amorphous Si30S28Se42
functional: ML-DFT (r2SCAN)
remark: a learned potential made the glass
DC dielectric constant: 5.21

amorphous Hf73Al16Ga11 oxynitride with 15% N
functional: ML-DFT (r2SCAN)
remark: a learned potential made the glass
DC dielectric constant: 18.3